About these data: all values are estimated by a machine-learned model of the named method and are neither calculated nor measured. Some random noise has been added.

Next is the nearest-neighbour configuration of a single Ag adatom and an added Ni atom on top of the layer in 1L-WSe2, where ML-HSE06 puts the neutral complex binding energy at about 1.3 eV.
As for the bromine–antimony complex (Br_Te–Sb_Zn) in zinc telluride (ZnTe) (F-43m, No. 216), the binding energy (positive if they attract) (between neutral defects) with ML-HSE06 comes out at 1.08 eV.
When the titanium–copper complex (Ti_Mg–Cuᵢ) in magnesium monoxide (Fm-3m) is treated with ML-HSE06, the binding energy (positive if they attract) (between neutral defects) is 1.0 eV.
Based on ML-HSE06, the binding energy (positive if they attract) (between neutral defects) for a Li_Y-Cl_i pair in C-type Y2O3 is estimated at about 2.0 eV.
Based on ML-HSE06, the binding energy (positive = bound) for neutral pair from neutral constituents for a pair made of the C interstitial and the Au interstitial in cuprite (Cu<sub>2</sub>O) is estimated at about 1.5 eV.
Our ML-HSE06 estimate of the E_b for neutral pair from neutral constituents (> 0 is attractive) for a vacancy of O next to Ca on Hf's site in HfZrO4 (Pc, an ordered alloy) is 6.81 eV.
System: a vacancy–nickel defect pair (Vac_{F}–Ni_{i}) in fluorite CaF2; functional: ML-HSE06; pair binding energy for neutral pair from neutral constituents (> 0 is attractive): 1.4 eV.
In the ML-HSE06 description of the complex formed by a substitutional niobium impurity at the silicon site and an aluminum interstitial (Nb_Si–Al_i) in β-Si3N4 (P63/m, hexagonal), the binding energy (positive if they attract) (between neutral defects) is 1.44 eV.
Q: What is the ML-HSE06 E_bind (energy cost of separating the pair) for neutral pair from neutral constituents for the Ag_Ga-Co_i associate in InGaZnO4 (indium gallium zinc oxide) (P2/m, alloy in an ordered configuration)? A: about 3.39 eV.
This section concerns the (C$_\text{S}$–Hf$_\text{i}$) defect complex in zinc-blende ZnS (F$\bar{4}$3m), whose binding energy E$_b$ for neutral pair from neutral constituents (positive = bound) in ML-HSE06 is about 5.5 eV.
The short answer is that the ML-HSE06 association energy for neutral pair from neutral constituents (isolated defects minus complex) for a silicon dopant on an oxygen site complexed with a germanium dopant on a gallium site (Si_O–Ge_Ga) in InGaZnO4 (indium gallium zinc oxide) (P2/m, ordered alloy) is 0.85 eV.
For a pair made of Ca substituting for Hf and a missing Zr atom (Ca_Hf–V_Zr) in monoclinic ordered Hf₀.₅Zr₀.₅O₂ (Pc, No. 7, ordered mixed crystal), the binding energy Eb (isolated defects minus complex) for neutral pair from neutral constituents expected from ML-HSE06 is 0.91 eV.
For a $\mathrm{H_{F}}$-$\mathrm{Cr_{i}}$ pair in fluorite CaF$_2$, the pairing energy (energy cost of separating the pair) for neutral pair from neutral constituents expected from ML-HSE06 is 4.0 eV.
We consider Fe on Ga's site next to Sc on Ga's site in zinc-blende GaAs (F-43m), for which the ML-HSE06 Eb (neutral defects, positive if bound) is 0.5 eV.
As for an added Zr atom on top of the layer paired with Ca occupying one W site at nearest-neighbour distance in 1L-WS2, the pair dissociation energy (energy needed to split the neutral pair into isolated neutral defects) with ML-HSE06 comes out at 2.98 eV.
